Bi3Ti on amorphous SiO2 / ML-r2SCAN (remark: a learned potential made the glass) / unrelaxed interfacial separation energy per unit area: 0.0 J/m2
crystalline W3Lu/a-HfO2, interfacial oxygen 2 nm⁻² / ML-r2SCAN (remark: a learned potential made the glass) / unrelaxed interfacial separation energy per unit area: 3.8 J/m2
crystalline CrMo/a-Al2O3 / ML-r2SCAN (remark: a learned potential made the glass) / unrelaxed interfacial separation energy per unit area: 2.5 J/m2
largely disordered Pb3Pt/a-SiO2 / ML-r2SCAN (remark: a learned potential made the glass) / unrelaxed interfacial separation energy per unit area: 0.1 J/m2